Surrogate-model predictions for known or invented materials (not first-principles results).

With ML-r2SCAN+rVV10 with HSE06 band edges, we obtain for Pm-3n Nb3Au(110) on Ia-3 In2O3(110) (remark: this method failed a lab check) an electron barrier of -0.5 eV. Calculations on Cmcm ZrTe5(010) on Immm Sr2PdO3(001) with ML-r2SCAN+rVV10 with HSE06 band edges (remark: this method failed a lab check) yield an electron barrier of 1.1 eV. With ML-r2SCAN+rVV10 with HSE06 band edges, we obtain for the hexagonal WC (10$\bar{1}$1)/post-perovskite CaPtO$_{3}$ (010) contact (remark: this method failed a lab check) an electron barrier of 0.9 eV. Calculations on P63/mmc TaS2(0001) on Pm-3m CsPbF3(100) with ML-r2SCAN+rVV10 with HSE06 band edges (remark: this method failed a lab check) yield an electron barrier of 3.0 eV. Calculations on the orthorhombic Fe$_{3}$C (010)/cubic CdTe (110) contact with ML-r2SCAN+rVV10 with HSE06 band edges (remark: this method failed a lab check) yield an electron barrier of 0.1 eV. With ML-r2SCAN+rVV10 with HSE06 band edges, we obtain for the cubic Mo$_{3}$Ge (100)/trigonal BaMg$_{2}$Bi$_{2}$ (0001) contact (remark: this method failed a lab check) an electron barrier of 0.4 eV. Calculations on Pm-3m SrTl(111) on Fd-3m CoCr2O4(111) with ML-r2SCAN+rVV10 with HSE06 band edges (remark: this method failed a lab check) yield an electron barrier of 1.7 eV. With ML-r2SCAN+rVV10 with HSE06 band edges, we obtain for the bcc Ta (110)/orthorhombic SrN$_{6}$ (001) contact (remark: this method failed a lab check) an electron barrier of 1.6 eV. Calculations on P-6m2 WN(10-10) on P4/nmm AcOCl(001) with ML-r2SCAN+rVV10 with HSE06 band edges (remark: this method failed a lab check) yield an electron barrier of 3.0 eV. With ML-r2SCAN+rVV10 with HSE06 band edges, we obtain for the hexagonal Ru (0001)/SiO$_{2}$ (101) (I$\bar{4}$2d) contact (remark: this method failed a lab check) an electron barrier of 3.4 eV. Calculations on the fcc Cu (111)/cubic RbCl (110) contact with ML-r2SCAN+rVV10 with HSE06 band edges (remark: this method failed a lab check) yield an electron barrier of 2.4 eV. Calculations on the bcc W (110)/orthorhombic MoO$_{3}$ (100) contact with ML-r2SCAN+rVV10 with HSE06 band edges (remark: this method failed a lab check) yield an electron barrier of 0.2 eV. With ML-r2SCAN+rVV10 with HSE06 band edges, we obtain for I41md NbAs(001) on Pnma MoO3(100) (remark: this method failed a lab check) an electron barrier of 0.2 eV. With ML-r2SCAN+rVV10 with HSE06 band edges, we obtain for the orthorhombic NiGe (011)/perovskite SrBiO$_{3}$ (011) contact (remark: this method failed a lab check) an electron barrier of 0.1 eV. With ML-r2SCAN+rVV10 with HSE06 band edges, we obtain for the cubic HfN (100)/cubic RbCl (100) contact (remark: this method failed a lab check) an electron barrier of 0.3 eV. Calculations on the bcc Nb (100)/rock-salt KH (100) contact with ML-r2SCAN+rVV10 with HSE06 band edges (remark: this method failed a lab check) yield an electron barrier of 0.5 eV. With ML-r2SCAN+rVV10 with HSE06 band edges, we obtain for the fcc Pd (111)/pyrite-type RuTe$_{2}$ (100) contact (remark: this method failed a lab check) an electron barrier of -0.3 eV. Calculations on the cubic ScSe (100)/zircon-type YVO$_{4}$ (100) contact with ML-r2SCAN+rVV10 with HSE06 band edges (remark: this method failed a lab check) yield an electron barrier of 0.3 eV. Calculations on the CsCl-type PrHg (110)/cuprite Cu$_{2}$O (110) contact with ML-r2SCAN+rVV10 with HSE06 band edges (remark: this method failed a lab check; 4f levels left out) yield an electron barrier of 0.5 eV. Calculations on the body-centered tetragonal In (101)/triclinic HfZrO$_{4}$ (001) [baddeleyite (001)] contact with ML-r2SCAN+rVV10 with HSE06 band edges (remark: this method failed a lab check) yield an electron barrier of 1.2 eV. With ML-r2SCAN+rVV10 with HSE06 band edges, we obtain for the hexagonal NbB$_{2}$ (11$\bar{2}$0)/orthorhombic SrZnO$_{2}$ (100) contact, lattice match 2 (remark: this method failed a lab check) an electron barrier of 1.5 eV. Calculations on the α-Ga (111)/rhombohedral CaPtF$_{6}$ (01$\bar{1}$2) contact with ML-r2SCAN+rVV10 with HSE06 band edges (remark: this method failed a lab check) yield an electron barrier of 1.1 eV. Calculations on the hexagonal C (0001)/monoclinic Ba$_{3}$P$_{14}$ (011) contact with ML-r2SCAN+rVV10 with HSE06 band edges (remark: this method failed a lab check) yield an electron barrier of 1.4 eV. Calculations on P63/mmc V2AlC(0001) on Cmcm CsCuO(110) with ML-r2SCAN+rVV10 with HSE06 band edges (remark: this method failed a lab check) yield an electron barrier of 1.6 eV. With ML-r2SCAN+rVV10 with HSE06 band edges, we obtain for Fm-3m Ir(110) on Cmcm MgTi2O5(001) (remark: this method failed a lab check) an electron barrier of 1.1 eV. Calculations on the hexagonal VP (10$\bar{1}$0)/tetragonal ZnGa$_{2}$Se$_{4}$ (001) contact with ML-r2SCAN+rVV10 with HSE06 band edges (remark: this method failed a lab check) yield an electron barrier of 1.2 eV. With ML-r2SCAN+rVV10 with HSE06 band edges, we obtain for the cubic MgAu (100)/trigonal HfS$_{2}$ (0001) contact (remark: this method failed a lab check) an electron barrier of 0.2 eV. Calculations on the cubic TiW (100) [bcc (100)]/tetragonal SnO$_{2}$ (100) contact with ML-r2SCAN+rVV10 with HSE06 band edges (remark: this method failed a lab check) yield an electron barrier of -0.6 eV. With ML-r2SCAN+rVV10 with HSE06 band edges, we obtain for the cubic RuAl (100)/tetragonal HgCdTe$_{2}$ (001) [zincblende (100)] contact (remark: this method failed a lab check) an electron barrier of -0.4 eV. Calculations on P21/m MoTe2(001) on Pbam Ca2SnO4(010) with ML-r2SCAN+rVV10 with HSE06 band edges (remark: this method failed a lab check) yield an electron barrier of 2.1 eV. With ML-r2SCAN+rVV10 with HSE06 band edges, we obtain for the hexagonal Ru (0001)/rhombohedral YOF (0001) contact (remark: this method failed a lab check) an electron barrier of 3.1 eV. With ML-r2SCAN+rVV10 with HSE06 band edges, we obtain for P4/mmm CuAu(101) on I4/mmm La2O2Te(101) (remark: this method failed a lab check) an electron barrier of 2.3 eV.